These calculated values have been blurred a little, so none is exact

Crystal & System & Functional & Remark & Result \\
\hline
α-Al2O3 & vacancy on the Al site beside Ca substituting for Al & approximate HSE06 & Ca_Al–v_Al(0) can rearrange into a lower defect; Ca_Al–v_Al(-1) can rearrange into a lower defect; Ca_Al–v_Al can rearrange into a lower defect & energy of the 0/-1 transition above the valence band top 1.74 eV \\
monoclinic HfO2 & interstitial nitrogen beside a fluorine atom occupying an oxygen site & approximate HSE06 & F_O–N_i can rearrange into a lower defect; N_i can rearrange into a lower defect & Fermi-level-dependent binding energy at the host's own trapped hole's level -0.49 eV \\
crystalline InGaZnO4, with Ga and Zn ordered in rows & N on O's site next to N on O's site & approximate HSE06 & - & E(+2/+1) − E_VBM 2.33 eV \\
ZrO2 & In_Zr–V_Zr pair with charge -5, monoclinic & approximate r2SCAN & The guest and the vacancy have formal charges of one sign, so they may repel, and be kept together only by the definition & hopping barrier for long-range diffusion (along [0 0 1]) 1.94 eV \\